Surrogate-model predictions

compound	space group	case	theory	Eb for Mo_In⁺¹ + vanadiumᵢ⁺¹ ⇌ (Mo_In-vanadiumᵢ)⁺² (> 0 is attractive) [eV]
bixbyite indium oxide	Ia3̄, No. 206	complex of In-site Mo and an interstitial vanadium atom	ML-estimated HSE06 hybrid DFT	0.18